cubic ScMgAgAu intermetallic (space group F-43m, #216) | ML-r²SCAN | mean interband ε″ (800–2500 nm) 28.2
tetragonal Mg19Cu3Ag4Pd12 intermetallic (space group P4/mmm, #123) | ML-r²SCAN | mean interband ε″ (800–2500 nm) 23.9
monoclinic Mg8P2Al (space group C2/m, #12) | ML-r²SCAN | mean interband ε″ (800–2500 nm) 41.7
orthorhombic Zr7Rh2Ti2 intermetallic (space group Imm2, #44) | ML-r²SCAN | mean interband ε″ (800–2500 nm) 54.1
Ca2AuGe3 (space group Fddd) | ML-r²SCAN | mean interband ε″ (800–2500 nm) 18.0
tetragonal SrPdAg intermetallic (space group I-4m2, #119) | ML-r²SCAN | mean interband ε″ (800–2500 nm) 21.4
Ba4YBr3 (space group Cmmm) | ML-r2SCAN+rVV10 | mean interband ε″ (800–2500 nm) 17.0
orthorhombic Ca6PdIn5 intermetallic (space group Immm, #71) | ML-r²SCAN | mean interband ε″ (800–2500 nm) 19.9
rhombohedral Pt4PdLiSn2 intermetallic (space group R-3m, #166) | ML-r²SCAN | mean interband ε″ (800–2500 nm) 22.1
ZrCa4Rh (space group F-43m) | ML-r²SCAN | mean interband ε″ (800–2500 nm) 35.0
tetragonal Ba2Y2Sn16Pd3 intermetallic (space group P4/mmm, #123) | ML-r²SCAN | mean interband ε″ (800–2500 nm) 62.6
tetragonal Ba3Cu2Zn9 intermetallic (space group P4_2/mbc, #135) | ML-r²SCAN | mean interband ε″ (800–2500 nm) 35.8
cubic Cu6Sn2N (copper tin nitride) (space group Fm-3m, #225) | ML-r²SCAN | mean interband ε″ (800–2500 nm) 28.7
cubic Ca6As2OI (space group Fm-3m, #225) | ML-r²SCAN | mean interband ε″ (800–2500 nm) 6.7
tetragonal Sc2InTiS (scandium indium titanium sulfide) (space group P4/mmm, #123) | ML-r²SCAN | mean interband ε″ (800–2500 nm) 24.1
orthorhombic In9Ga6Co5Ir8Pd12 (space group Pmmm, #47) | ML-r²SCAN | mean interband ε″ (800–2500 nm) 39.9
orthorhombic Mg3Ni3As (magnesium nickel arsenide) (space group Cmcm, #63) | ML-r²SCAN | mean interband ε″ (800–2500 nm) 35.9
tetragonal Sr2Ag4InBi3 intermetallic (space group P-4m2, #115) | ML-r2SCAN+rVV10 | mean interband ε″ (800–2500 nm) 20.6
Ga2Ir6B (space group Fm-3m) | ML-r²SCAN | mean interband ε″ (800–2500 nm) 29.7
cubic Sc2MnC3 (scandium manganese carbide) (space group I-43m, #217) | ML-r²SCAN | mean interband ε″ (800–2500 nm) 22.0
orthorhombic TiCo7TePd5Pt3 (space group Cmcm, #63) | ML-r²SCAN | mean interband ε″ (800–2500 nm) 50.1
orthorhombic Nb3SiP (space group Cmcm, #63) | ML-r²SCAN | mean interband ε″ (800–2500 nm) 44.7
HfZrSi2 (space group Pmc21) | ML-r²SCAN | mean interband ε″ (800–2500 nm) 40.9
tetragonal PbTe2 (lead telluride) (space group I4/mcm, #140) | ML-r²SCAN | mean interband ε″ (800–2500 nm) 7.4